This document contains no calculations or measurements, only machine-learned estimates of what each named method would give. Some random noise has been added.

With the ML-estimated r2SCAN functional, the relaxed work of separation (cost per unit area of detaching the film, with the impurity on the more favourable face) for the Re(0001)/ζ-Fe2N-type Mo2C(111) interface with B at an areal density of 7.1 nm^-2 (remark: not checked against measurements) works out to 4.17 J/m².
Result for substitutional Te where Yb meets Si(110) (remark: an idealized interface), ML-estimated r2SCAN level, segregation energy (negative when the best interface site is more stable than a site inside the semiconductor): -2.66 eV.
The ML-estimated HSE06 functional places the pair stabilization energy (energy saved by combining two neutral defects into a neutral complex) for one Ru atom in an interstitial position as a nearest neighbour of the Co-on-Ge substitution in SiGe, ordered as zinc blende (the real alloy is random) at 2.1 eV.
The ML-estimated r2SCAN value of the solute segregation energy (energy with the dopant at its preferred interface site less that with it in the semiconductor) for one N atom in place of a host Ge atom at the NbN/Ge(001) interface (remark: an idealized interface) is about -1.9 eV.
For Nb occupying one W site with the Zn adatom as its nearest neighbour in monolayer WS2, the ML-estimated HSE06 pair binding energy (neutral charge states, negative if unbound) is 1.94 eV.
Entry for a substitutional Sb atom sitting between the NbSi2 film and the SiGe(110) surface (remark: an idealized interface): ML-estimated r2SCAN segregation energy (negative when the best interface site is more stable than a site inside the semiconductor) = -1.0 eV.
In this work, the binding energy (energy released when two neutral defects form a neutral pair) for the 1NN complex of Cr at an interstitial site with the Fe-on-Ge substitution in germanium at the ML-estimated HSE06 level is about 2.4 eV.
For a system consisting of the interface between Rh(111) and cubic perovskite-type KTaO3(110) containing an amount of F equivalent to 0.36 ML (remark: this method failed a lab check: a work of adhesion's change between two substrates), the ML-estimated r2SCAN+rVV10 relaxed separation energy per unit area is 2.2 J/m².
For a complex of a single Li adatom and an adsorbed Hf atom at nearest-neighbour separation in monolayer WS2, the pair binding energy (neutral charge states, negative if unbound) expected from ML-estimated HSE06 is 2.39 eV.
